Neural-network predictions for real and hypothetical materials.

## amorphous Si60Y34Er6 oxide
ML-r2SCAN results
remark: a learned potential made the glass
estimated gap with tail states: 4.7 eV